# Predictions of a model fitted to DFT

With ML-r2SCAN meta-GGA, we obtain for Ra2MgB6O12 (0001) [R-3, #148] (from the bulk band edges) an ionisation energy of 5.38 eV.

Calculations on Ca6ScAs5 (10-12) [P63/mcm, #193] (from the bulk band edges) with ML-r2SCAN meta-GGA yield an ionisation energy of 3.02 eV.

Calculations on NaZn2GaTe4 (001) [I-42m, #121] (from the bulk band edges) with ML-r2SCAN+rVV10 yield an ionisation energy of 5.14 eV.

With ML-HSE06 hybrid DFT, we obtain for Mn3Cr(PO4)4 (0001) [R3, #146] (from the bulk band edges) an ionisation energy of 8.35 eV.

Calculations on the (100) surface of magnesium hexafluorogermanate (MgGeF6) [Fm-3m, #225] (from the bulk band edges) with ML-HSE06 hybrid DFT yield an ionisation energy of 12.06 eV.

Calculations on Na3AgS2 (130) [Ibam, #72] (from the bulk band edges) with ML-HSE06 hybrid DFT yield an ionisation energy of 4.31 eV.

Calculations on the (100) surface of EuTiF6 [Fm-3m] (from the bulk band edges) with ML-HSE06 hybrid DFT yield an ionisation energy of 5.89 eV.

Calculations on Mg2TiGeO6 (10-14) [R3, #146] (from the bulk band edges) with ML-HSE06 hybrid DFT yield an ionisation energy of 8.73 eV.